Rough figures, taken from calculations and perturbed at random

monoclinic hafnium oxide, defect pair of tungsten incorporated on the hafnium sublattice and an interstitial hydrogen atom
functional: approximate HSE06
complex binding energy for neutral defects (positive = bound): 1.78 eV